Hg4Al2MnTe8C2S4 [P21/c] / ML-r2SCAN+rVV10 / modulus of rigidity (G): 10.8 GPa
CGe [P63/mmc] / ML-r2SCAN / modulus of rigidity (G): 129 GPa
Ir2CoTi3 [P4/mmm] / ML-r2SCAN / modulus of rigidity (G): 84 GPa
Mg2RuPt3Ge4 [P-4m2] / ML-r2SCAN / modulus of rigidity (G): 35.8 GPa
TaPdW2C4 [R-3m] / ML-r2SCAN / modulus of rigidity (G): 175 GPa
Mo5MnY18O36 [P-1] / ML-r2SCAN+U / modulus of rigidity (G): 65 GPa
Ba3GaN3H2 [P21] / ML-r2SCAN / modulus of rigidity (G): 22.2 GPa
Ga2Mg6Ca [R-3m] / ML-r2SCAN / modulus of rigidity (G): 25.3 GPa
MnCrTi3(PO4)6 [P1] / ML-r2SCAN+U / modulus of rigidity (G): 52 GPa
Tb2AlGe3 [Pnma] / ML-r2SCAN / modulus of rigidity (G): 46.0 GPa
Co6Al3K3Se10 [R3m] / ML-r2SCAN / modulus of rigidity (G): 17.0 GPa
HoThSb2 [Amm2] / ML-r2SCAN+rVV10 / modulus of rigidity (G): 41.3 GPa